Estimates for ideal, clean interfaces

estimated r2SCAN+rVV10 gives LiZn(100) deposited on Hf3Te2(001) a work of separation of 0.65 J m⁻².